Rough figures, taken from calculations and perturbed at random.

For reference, the approximate HSE 3D migration barrier for In migration by the interstitial mechanism in GaSb (F-43m, zinc-blende, charge +1) is 0.90 eV.
Entry for Zr interstitial migration in 4H-silicon carbide (neutral, unpaired electrons: 2) (remark: If the spin changes on the way, to 0 unpaired electrons, the barrier in r2SCAN could be as low as 1.45 eV; If the spin changes on the way, to 0 unpaired electrons, the barrier in HSE06 could be as low as 1.50 eV): approximate HSE migration energy barrier Em parallel to the (0 0 1) plane = 2.1 eV.
At the approximate HSE level, the migration energy barrier Em parallel to the (0 0 1) plane for C migration by the vacancy mechanism in AlN (P63mc, wurtzite, on N's site, paired with a vacancy of N, charge +2) is about 3.44 eV.
For vacancy-assisted diffusion of substitutional C on O sites in β-gallia (neutral), the approximate r²SCAN E_mig along [0 1 0] is about 2.5 eV.
Note that the approximate HSE 3D migration barrier for Pt migration by the interstitial mechanism in Al2O3 (R-3c, corundum, charge +2, unpaired electrons: 2) (remark: If the spin changes on the way, to 0 unpaired electrons, the barrier in r2SCAN could be as low as 1.50 eV; If the spin changes on the way, to 0 unpaired electrons, the barrier in HSE06 could be as low as 1.47 eV) is about 3.26 eV.
Approximate HSE predicts the 3D migration barrier for Cr interstitial migration in zinc-blende gallium(III) phosphide (+1 charge state, unpaired electrons: 5) to be about 0.56 eV.
Approximate HSE migration energy barrier Em parallel to the (0 0 1) plane for vacancy-assisted diffusion of substitutional Ni on Zn sites in wurtzite zinc(II) oxide (-2 charge state, unpaired electrons: 2): about 1.32 eV.
System: vacancy-assisted diffusion of substitutional Sc on Y sites in rhombohedral yttrium oxyfluoride (-3 charge state); functional: approximate HSE; migration energy barrier Em parallel to the (0 0 1) plane: about 2.71 eV.
Turning to Ge interstitial migration in bixbyite scandium(III) oxide (neutral), the approximate r²SCAN 3D migration barrier amounts to 1.47 eV.
With approximate r²SCAN, the 3D migration barrier for vacancy-assisted diffusion of substitutional Cl on O sites in corundum aluminium oxide (+3 charge state) is 2.12 eV.
Turning to Li interstitial migration in zinc-blende gallium(III) phosphide (+1 charge state), the approximate HSE 3D migration barrier amounts to about 0.49 eV.
Based on approximate r²SCAN, the 3D migration barrier for Mo interstitial migration in fluorite-type calcium fluoride (+2 charge state) (remark: r2SCAN's barrier changed by -0.50 eV from the smaller supercell to the larger, so it may not be converged in the cell's size; The program warned of excitonic_instability at the lowest form or on the highest hop, so an electronic state may not be the lowest; At the highest saddle the closed shell isn't the lowest electronic state; If the spin changes on the way, to 2 unpaired electrons, the barrier in r2SCAN in the smaller cell could be as low as 3.77 eV; If the spin changes on the way, to 4 unpaired electrons, the barrier in r2SCAN could be as low as 2.74 eV; If the spin changes on the way, to 4 unpaired electrons, the barrier in HSE06 could be as low as 2.74 eV) is estimated at about 3.68 eV.
With the approximate HSE functional, the migration energy barrier Em parallel to the (0 1 0) plane for vacancy-assisted diffusion of substitutional In on Hf sites in polar orthorhombic hafnium dioxide (-5 charge state) (remark: The guest and the vacancy have formal charges of one sign, so they may repel, and be kept together only by the definition; The r2SCAN search in 96 sites also met a path whose top is at only about 2.2 eV) works out to 2.4 eV.
This section concerns Ru interstitial migration in ordered zinc-blende In₀.₅Ga₀.₅As (+2 charge state) (remark: At the highest saddle the closed shell isn't the lowest electronic state; If the spin changes on the way, to 2 unpaired electrons, the barrier in r2SCAN could be as low as 0.74 eV; If the spin changes on the way, to 2 unpaired electrons, the barrier in HSE06 could be as low as 0.81 eV), whose migration energy barrier Em parallel to the (0 0 1) plane in approximate r²SCAN is about 0.49 eV.
The table lists the approximate HSE 3D migration barrier for Ag interstitial migration in bixbyite indium sesquioxide (+1 charge state) as 0.8 eV.
Here the 3D migration barrier for Li interstitial migration in zinc-blende boron arsenide (+1 charge state) is given by approximate r²SCAN as 1.30 eV.
